compound; symmetry; case; method; result
K₂Nb₄O₁₁; C2/m, #12; calculated at 300 K; ML-r2SCAN; isotopically pure lattice thermal conductivity 2.41 W/m·K
Lu₃O₂₈Pm₉Ru₄; P-1, #2; calculated at 300 K; ML-r2SCAN; isotopically pure lattice thermal conductivity 2.66 W/m·K
Be15TiS16; I-43m; -; ML-r²SCAN+rVV10; r2SCAN-BTE orientationally averaged lattice thermal conductivity at 300 K in the isotopically pure limit 46 W/m·K
CdSe₃Zn₂; Cc, #9; -; ML-r²SCAN+rVV10; r2SCAN-BTE orientationally averaged lattice thermal conductivity at 300 K in the isotopically pure limit 6.1 W/m·K
CoCuO₈SbU; P2₁/c, #14; calculated at 300 K; ML-r2SCAN; isotopically pure lattice thermal conductivity 5.8 W/m·K
BaGa2Te2HCl9; P1; -; ML-r²SCAN+rVV10; r2SCAN-BTE orientationally averaged lattice thermal conductivity at 300 K in the isotopically pure limit 0.39 W/m·K
NbO₆ScSr₂; C2/m, #12; calculated at 300 K; ML-r2SCAN; isotopically pure lattice thermal conductivity 2.94 W/m·K
Gd4Te3S3; Cm; at 300 K; ML-r²SCAN+rVV10; isotopically pure lattice thermal conductivity 2.07 W/m·K
AsAtZn₂; I-42d, #122; calculated at 300 K; ML-r²SCAN+rVV10; isotopically pure lattice thermal conductivity 1.12 W/m·K
Ba2SeF2; I-4; at 300 K; ML-r²SCAN+rVV10; isotopically pure lattice thermal conductivity 2.73 W/m·K
Cr₂Ge₅Mn₅O₂₅Ti₃; P-1, #2; calculated at 300 K; ML-r²SCAN+U; isotopically pure lattice thermal conductivity 5.0 W/m·K
Na2BeS2; P1; -; ML-r2SCAN; r2SCAN-BTE orientationally averaged lattice thermal conductivity at 300 K in the isotopically pure limit 1.64 W/m·K
Cl₄Hg₃O; P2₁3, #198; calculated at 300 K; ML-r2SCAN; isotopically pure lattice thermal conductivity 0.38 W/m·K
As₁₅Be₄Ge₁₀P₅Zn₆; C2, #5; -; ML-r²SCAN+rVV10; r2SCAN-BTE orientationally averaged lattice thermal conductivity at 300 K in the isotopically pure limit 22.2 W/m·K
La4Al15Po4WO38; P-1; at 300 K; ML-r2SCAN; isotopically pure lattice thermal conductivity 4.6 W/m·K
Be₅Br₁₆Cd₃; I-42d, #122; temperature: 300; ML-r²SCAN+rVV10; r2SCAN-BTE orientationally averaged lattice thermal conductivity at 300 K in the isotopically pure limit 0.34 W/m·K